Fd-3m Si(100) on Ima2 Ca2Ga2O5(110); ML-r2SCAN+rVV10 with HSE06 band edges; valence band offset Ev(Si) − Ev(Ca2Ga2O5) 2.37 eV
I-42d CuAlSe2(103) on C2/c BiO2(100); ML-r2SCAN+rVV10 with HSE06 band edges; valence band offset Ev(CuAlSe2) − Ev(BiO2) 1.06 eV
orthorhombic chromium sulfide bromide (001) grown on pyrochlore calcium pyrotantalate (100); ML-r2SCAN+rVV10 with HSE06 band edges; valence band offset Ev(CrSBr) − Ev(Ca2Ta2O7) -0.71 eV
F-43m LiZnP(110) on Pm-3m PbTiO3(100); ML-r2SCAN+rVV10 with HSE06 band edges; valence band offset Ev(LiZnP) − Ev(PbTiO3) 2.21 eV
rhombohedral Ba3W2O9(11-23) grown on tetragonal strontium disulfide (112); ML-r2SCAN+rVV10 with HSE06 band edges; valence band offset Ev(Ba3W2O9) − Ev(SrS2) -3.29 eV
cubic cadmium sulfide (111)A grown on cubic silicon(110); ML-r2SCAN+rVV10 with HSE06 band edges; valence band offset Ev(CdS) − Ev(Si) -1.31 eV
trigonal calcium metaantimonate (10-11) grown on orthorhombic calcium scandate (100); ML-r2SCAN+rVV10 with HSE06 band edges; valence band offset Ev(CaSb2O6) − Ev(CaSc2O4) -1.66 eV
cubic aluminum arsenide (110) grown on orthorhombic aluminum tantalate (010); ML-r2SCAN+rVV10 with HSE06 band edges; valence band offset Ev(AlAs) − Ev(AlTaO4) 3.34 eV
trigonal CuScS2(11-20) grown on rock-salt potassium hydride (100); ML-r2SCAN+rVV10 with HSE06 band edges; valence band offset Ev(CuScS2) − Ev(KH) 1.56 eV
indium monoselenide (0001) (P-6m2) grown on tetragonal lanthanum copper oxyselenide (102); ML-r2SCAN+rVV10 with HSE06 band edges; valence band offset Ev(InSe) − Ev(LaCuOSe) -0.86 eV
Pnma YF3(010) on Fm-3m GeTe(111); ML-r2SCAN+rVV10 with HSE06 band edges; valence band offset Ev(YF3) − Ev(GeTe) -6.40 eV
cubic copper(I) bromide (110) grown on tetragonal CdZnTe2(100) [zincblende (110)], lattice match 2; ML-r2SCAN+rVV10 with HSE06 band edges; valence band offset Ev(CuBr) − Ev(CdZnTe2) -0.18 eV